formula  symmetry  functional  spin polarisation at Fermi level [%]
HfMo₂Fe₉  R3̄m, no. 166  ML-r2SCAN  -6